Q: What does ML-r2SCAN with HSE06's shift give for amorphous 58.8GeO2-28.2SrO-13Ta2O5 (mol%) (remark: a learned potential made the glass; this method failed a lab check)?
A: The estimated optical band gap (Tauc) is 4.92 eV.

Q: What does ML-r2SCAN with HSE06's shift give for amorphous Na60B24Zr16 oxide (remark: a learned potential made the glass; this method failed a lab check)?
A: The estimated optical band gap (Tauc) is 5.08 eV.

Q: What does ML-r2SCAN with HSE06's shift give for amorphous La80Ni13Si7 oxynitride with 18% N (remark: a learned potential made the glass; this method failed a lab check)?
A: The estimated optical band gap (Tauc) is 3.29 eV.

Task: estimate the ML-r2SCAN with HSE06's shift result for amorphous Ge41Te52Se7 (remark: a learned potential made the glass; this method failed a lab check).
Answer: estimated optical band gap (Tauc) 0.43 eV

Task: estimate the ML-r2SCAN with HSE06's shift result for amorphous 96.9ZrO2-3.1Lu2O3 (mol%) (remark: a learned potential made the glass; this method failed a lab check).
Answer: estimated optical band gap (Tauc) 5.06 eV

Q: What does ML-r2SCAN with HSE06's shift give for amorphous 33.8Ta2O5-49.6SrO-9Sc2O3-7.5Al2O3 (mol%) (remark: a learned potential made the glass; this method failed a lab check)?
A: The estimated optical band gap (Tauc) is 5.15 eV.

Task: estimate the ML-r2SCAN with HSE06's shift result for amorphous Sn92Co8 oxynitride with 77% N (remark: a learned potential made the glass; this method failed a lab check).
Answer: estimated optical band gap (Tauc) 1.53 eV

Q: What does ML-r2SCAN with HSE06's shift give for amorphous 50SiO2-19Al2O3-31MgO (mol%) (remark: a learned potential made the glass; this method failed a lab check)?
A: The estimated optical band gap (Tauc) is 5.95 eV.

Task: estimate the ML-r2SCAN with HSE06's shift result for amorphous GaON0.333 (remark: a learned potential made the glass; this method failed a lab check).
Answer: estimated optical band gap (Tauc) 2.90 eV

Q: What does ML-r2SCAN with HSE06's shift give for amorphous 77.9SiO2-16.8MgO-5.3Al2O3 (mol%) (remark: a learned potential made the glass; this method failed a lab check)?
A: The estimated optical band gap (Tauc) is 6.65 eV.

Task: estimate the ML-r2SCAN with HSE06's shift result for amorphous 87SiO2-13SrO (mol%) (remark: a learned potential made the glass; this method failed a lab check).
Answer: estimated optical band gap (Tauc) 6.85 eV

Task: estimate the ML-r2SCAN with HSE06's shift result for amorphous Al53Ge16Bi16Te15 oxide (remark: a learned potential made the glass; this method failed a lab check).
Answer: estimated optical band gap (Tauc) 4.26 eV

Q: What does ML-r2SCAN with HSE06's shift give for amorphous Sb23Se75S2 (remark: a learned potential made the glass; this method failed a lab check)?
A: The estimated optical band gap (Tauc) is 1.19 eV.

Q: What does ML-r2SCAN with HSE06's shift give for amorphous Ba60Co23Te17 oxide (remark: a learned potential made the glass; this method failed a lab check)?
A: The estimated optical band gap (Tauc) is 3.74 eV.

Q: What does ML-r2SCAN with HSE06's shift give for amorphous Sb52Te48 (remark: a learned potential made the glass; this method failed a lab check)?
A: The estimated optical band gap (Tauc) is 0.45 eV.

Task: estimate the ML-r2SCAN with HSE06's shift result for amorphous 85.7ZrO2-7.4Ga2O3-4.6B2O3-2.3Bi2O3 (mol%) (remark: a learned potential made the glass; this method failed a lab check).
Answer: estimated optical band gap (Tauc) 4.86 eV

Q: What does ML-r2SCAN with HSE06's shift give for amorphous As6S78Se16 (remark: a learned potential made the glass; this method failed a lab check)?
A: The estimated optical band gap (Tauc) is 2.17 eV.

Task: estimate the ML-r2SCAN with HSE06's shift result for amorphous Si77La9Al8Ga6 oxide (remark: a learned potential made the glass; this method failed a lab check).
Answer: estimated optical band gap (Tauc) 6.59 eV

Q: What does ML-r2SCAN with HSE06's shift give for amorphous Si36Al26Hf24Mo14 oxide (remark: a learned potential made the glass; this method failed a lab check)?
A: The estimated optical band gap (Tauc) is 4.29 eV.

Task: estimate the ML-r2SCAN with HSE06's shift result for amorphous Pd55Te23Ti22 oxide (remark: a learned potential made the glass; this method failed a lab check).
Answer: estimated optical band gap (Tauc) 3.34 eV

Task: estimate the ML-r2SCAN with HSE06's shift result for amorphous 69.9SnO2-22.6ZrO2-7.5Ga2O3 (mol%) (remark: a learned potential made the glass; this method failed a lab check).
Answer: estimated optical band gap (Tauc) 3.03 eV

Q: What does ML-r2SCAN with HSE06's shift give for amorphous As10Ge21Se69 (remark: a learned potential made the glass; this method failed a lab check)?
A: The estimated optical band gap (Tauc) is 1.72 eV.

Q: What does ML-r2SCAN with HSE06's shift give for amorphous Ge22Se39S33Te6 (remark: a learned potential made the glass; this method failed a lab check)?
A: The estimated optical band gap (Tauc) is 1.78 eV.

Task: estimate the ML-r2SCAN with HSE06's shift result for amorphous 96.4SiO2-3.6P2O5 (mol%) (remark: a learned potential made the glass; this method failed a lab check).
Answer: estimated optical band gap (Tauc) 8.03 eV

Q: What does ML-r2SCAN with HSE06's shift give for amorphous 73.7ZrO2-21.1SrO-5.3Y2O3 (mol%) (remark: a learned potential made the glass; this method failed a lab check)?
A: The estimated optical band gap (Tauc) is 5.25 eV.

Task: estimate the ML-r2SCAN with HSE06's shift result for amorphous As51Se49 (remark: a learned potential made the glass; this method failed a lab check).
Answer: estimated optical band gap (Tauc) 1.38 eV

Q: What does ML-r2SCAN with HSE06's shift give for amorphous Sb50S32Ge18 (remark: a learned potential made the glass; this method failed a lab check)?
A: The estimated optical band gap (Tauc) is 0.43 eV.

Q: What does ML-r2SCAN with HSE06's shift give for amorphous Ti0.58Si0.21Zr0.12Hf0.09O1.021N0.653 (remark: a learned potential made the glass; this method failed a lab check)?
A: The estimated optical band gap (Tauc) is 3.22 eV.

Task: estimate the ML-r2SCAN with HSE06's shift result for amorphous Ge38As28S23Se11 (remark: a learned potential made the glass; this method failed a lab check).
Answer: estimated optical band gap (Tauc) 0.86 eV

Task: estimate the ML-r2SCAN with HSE06's shift result for amorphous 48.1B2O3-27.1CaO-22.6SiO2-2.3La2O3 (mol%) (remark: a learned potential made the glass; this method failed a lab check).
Answer: estimated optical band gap (Tauc) 6.95 eV

Q: What does ML-r2SCAN with HSE06's shift give for amorphous Hf0.88Zr0.12O1.455N0.364 (remark: a learned potential made the glass; this method failed a lab check)?
A: The estimated optical band gap (Tauc) is 3.86 eV.

Task: estimate the ML-r2SCAN with HSE06's shift result for amorphous 39.7Ta2O5-19Y2O3-34.7HfO2-6.6Sc2O3 (mol%) (remark: a learned potential made the glass; this method failed a lab check).
Answer: estimated optical band gap (Tauc) 4.91 eV